LuNbO4(010) with a CaF2(110) overlayer
functional: ML-r²SCAN+rVV10 with HSE06 band edges
VBO (film relative to the substrate): -1.80 eV

α-MgSO4(010) with a Dy2O2Te(103) overlayer
functional: ML-r²SCAN+rVV10 with HSE06 band edges
remark: 4f levels left out
VBO (film relative to the substrate): 4.78 eV

TeO3(0001) with a hexagonal BN(0001) overlayer
functional: ML-r²SCAN+rVV10 with HSE06 band edges
VBO (film relative to the substrate): 2.54 eV

Cs2S3(010) with an AgGaSe2(110) overlayer, coincidence cell 2
functional: ML-r²SCAN+rVV10 with HSE06 band edges
VBO (film relative to the substrate): -0.44 eV

Pnma YAlO3(100) on P42/nmc HfO2(001)
functional: ML-r²SCAN+rVV10 with HSE06 band edges
VBO (film relative to the substrate): 0.04 eV

AgGaSe2(110) with a WS2(0001) overlayer
functional: ML-r²SCAN+rVV10 with HSE06 band edges
VBO (film relative to the substrate): 0.49 eV

PbS(100) with an AlInN2(100) [wurtzite (11-20)] overlayer
functional: ML-r²SCAN+rVV10 with HSE06 band edges
VBO (film relative to the substrate): -1.37 eV

Ta3N5(110) with a Lu2WO6(100) overlayer
functional: ML-r²SCAN+rVV10 with HSE06 band edges
VBO (film relative to the substrate): -2.54 eV

SrS2(112) with a CoAl2O4(100) overlayer
functional: ML-r²SCAN+rVV10 with HSE06 band edges
VBO (film relative to the substrate): -1.86 eV

TaON(11-1) with an AgCd2GaS4(010) overlayer
functional: ML-r²SCAN+rVV10 with HSE06 band edges
VBO (film relative to the substrate): 0.84 eV

BaSnO3(110) with a TeO3(01-12) overlayer
functional: ML-r²SCAN+rVV10 with HSE06 band edges
VBO (film relative to the substrate): -0.93 eV

4H SiC(11-20) with a FeP2(010) overlayer
functional: ML-r²SCAN+rVV10 with HSE06 band edges
VBO (film relative to the substrate): 0.38 eV

Rb2PtS2(001) with a cubic CsPbBr3(100) overlayer
functional: ML-r²SCAN+rVV10 with HSE06 band edges
VBO (film relative to the substrate): -0.27 eV

C2/m SrBi2O4(100) on F-43m AlAs(110)
functional: ML-r²SCAN+rVV10 with HSE06 band edges
VBO (film relative to the substrate): -1.78 eV

TlCl(110) with a BaO(100) overlayer
functional: ML-r²SCAN+rVV10 with HSE06 band edges
VBO (film relative to the substrate): 0.41 eV

InP(110) with a LiCl(100) overlayer
functional: ML-r²SCAN+rVV10 with HSE06 band edges
VBO (film relative to the substrate): -2.76 eV

SiSe2(010) with a tetragonal HfO2(100) overlayer
functional: ML-r²SCAN+rVV10 with HSE06 band edges
VBO (film relative to the substrate): -0.43 eV

P4mm PbTiO3(100) on Pnma GeS(001)
functional: ML-r²SCAN+rVV10 with HSE06 band edges
VBO (film relative to the substrate): -1.11 eV

R-3m KLaTe2(01-12) on P63/mmc MoTe2(0001)
functional: ML-r²SCAN+rVV10 with HSE06 band edges
VBO (film relative to the substrate): -0.20 eV

rhombohedral BaTiO3(11-20) with a Fe2O3(0001) overlayer
functional: ML-r²SCAN+rVV10 with HSE06 band edges
VBO (film relative to the substrate): 0.84 eV

Bi12SiO20(110) with an Ag2BaSnS4(001) overlayer
functional: ML-r²SCAN+rVV10 with HSE06 band edges
VBO (film relative to the substrate): 1.63 eV

CsCl(110) with an AlInAs2(001) [zincblende (100)] overlayer
functional: ML-r²SCAN+rVV10 with HSE06 band edges
VBO (film relative to the substrate): 3.04 eV

SiO2(100) [P41212] with an AlF3(10-14) overlayer
functional: ML-r²SCAN+rVV10 with HSE06 band edges
VBO (film relative to the substrate): -2.79 eV

Pa-3 RuSe2(100) on P21/c Ag2SiS3(001)
functional: ML-r²SCAN+rVV10 with HSE06 band edges
VBO (film relative to the substrate): 0.30 eV